## amorphous In27.1Ga8.2Ge3.9O60.8
ML-r2SCAN+rVV10 results
remark: a learned potential made the glass
density: 6.35 g/cm3

## CaMnFeCo3Pt15 [P2_1/m]
ML-r2SCAN, from the Fermi surface results
direction-averaged plasma frequency: 3.47 eV

## Mg3GeO [Pm-3m], substitutional iodine on the oxygen site (IO)
ML-r2SCAN with HSE06 band edges results
remark: further charges may be stable
trap level Et − Ev (0/+): 0.82 eV

## CsKAl6O4N4 [C222], (111) surface
ML-r2SCAN results
surface energy: 1.37 J m⁻²

## Be9Hg3Se8S4 [Cmmm]
ML-r2SCAN results
optical dielectric constant calculated with r2SCAN: 6.28

## In0.125Al0.4375Ga0.4375As/AlAs on InP(001)
ML-HSE06 with spin–orbit coupling results
remark: this method failed a lab check
valence-band edge of In0.125Al0.4375Ga0.4375As above that of AlAs: 0.30 eV

## Nb2FeIr3 [P6_3/mmc], (0001) surface
ML-r2SCAN results
surface energy: 2.61 J m⁻²

## monolayer antimonene on NiAl(110)
ML-r2SCAN+rVV10 results
unrelaxed separation energy per unit area: 1.08 J m⁻²